Approximate values from a learned model for possibly hypothetical materials (not calculations):

Compound	Space group	Case	Functional	Remark	Result
tetragonal Ra2Ge3O4	I41/amd, No. 141	(101) surface	ML-r²SCAN	-	ionization energy 3.27 eV
Re(0001) on Mo2N(001) (anti-anatase structure)	-	-	ML-r2SCAN+rVV10	this method failed a lab check	work of separation 4.19 J/m²
π-thulium orthoborate	-	-	ML-HSE06	4f levels left out	estimated band gap 7.53 eV
tetragonal SnBeAs2	I-42d, No. 122	carbon-for-arsenic substitution	ML-r2SCAN with HSE06 band edges	further charges may be stable	transition level above valence band (0/-1) 0.01 eV
triclinic Hf32O15N32	P1, No. 1	-	ML-r²SCAN	-	energy of formation -2.42 eV/atom
amorphous Si0.82La0.18OxNy (N/(N+O) = 0.69)	-	-	ML-r²SCAN	a learned potential made the glass	static dielectric constant 11.3
orthorhombic CuCaLiK2GeSe6	Cmcm, No. 63	temperature: 300	ML-r2SCAN+rVV10	-	mean lattice thermal conductivity with one isotope of each element at 300 K by the Boltzmann equation in r2SCAN 0.77 W/(m K)
Y5Zr3N8	R-3m	-	ML-PBEsol	-	energy of formation -1.92 eV/atom
tetragonal InNi2Zr2Sb	I-42d, No. 122	-	ML-r²SCAN	without LO-TO splitting	top optical phonon 236 cm-1
monoclinic RhPdZn4Al	Cm, No. 8	-	ML-r²SCAN	-	plasma frequency 5.66 eV
ScRh3Al2	P-3m1	(11-20) surface	ML-r²SCAN	-	surface energy 1.94 J/m2
amorphous (Ta2O5)0.611(Bi2O3)0.241(SiO2)0.148	-	-	ML-r²SCAN	a learned potential made the glass	static dielectric constant 19.9
La3Ga5SnO14	P321	interstitial Cu	an ML model of the study of a defect (r2SCAN, against HSE06's band edges)	further charges may be stable	defect's formation energy in mid-gap, under the growth that favours it 1.59 eV
monoclinic ZrO2 (zirconium oxide)	P21/c, No. 14	chlorine-for-oxygen substitution	ML-HSE06	further charges may be stable	transition level above valence band (+1/0) 4.91 eV
PbTiO3/KNbO3 (substrate: KSbO3(001))	-	-	an ML model of a dielectric-dependent hybrid + SOC	this method failed a lab check	electron barrier from the first layer into the second -0.52 eV
Li2Lu3BeCl13	I-42m	-	ML-r2SCAN+rVV10	-	mean electron mass 2.17 m_e